Learned estimates of DFT results for real and hypothetical materials (not calculations):

[ML-r2SCAN+rVV10 with HSE06 band edges] ordered Ga0.2Al0.8Sb in Imm2, orthorhombic, Si-on-Al substitution, under the most favorable growth conditions for the defect (remark: further charges may be stable): formation energy ΔE_f with the Fermi level at the center of the bandgap = 0.85 eV
[ML-r2SCAN+U] Cs2LiFe3F12 in R-3m, rhombohedral: hole effective mass m_h* = 6.9 mₑ
[ML-r²SCAN] AgHf2(PO4)3 in R-3, rhombohedral: hole effective mass m_h* = 13.8 mₑ
[ML-r2SCAN+rVV10 with HSE06 band edges] FeCo(110)/Cs2SnCl6(111) (remark: this method failed a lab check): E_c − E_F at the interface = 0.34 eV
[ML-r2SCAN+rVV10] Sb2ZnGa2Se in R3m, rhombohedral: formation enthalpy = -0.34 eV per atom
[ML-r2SCAN with HSE06 band edges] Nb2Ir2GaP in I-42d, Ir vacancy (remark: further charges may be stable): (+1/0) defect level above the top of the valence band = 0.84 eV
[ML-r2SCAN+rVV10] NaBr(110)/Mo(110) (remark: this method failed a lab check): work per unit area to separate the interface into two free surfaces = 0.92 J m⁻²
[ML-r2SCAN+rVV10 with HSE06 band edges] Fm-3m InTe(111) on Cm AlGa3N4(010) [wurtzite (11-20)] (remark: this method failed a lab check): E_c − E_F at the interface = 1.48 eV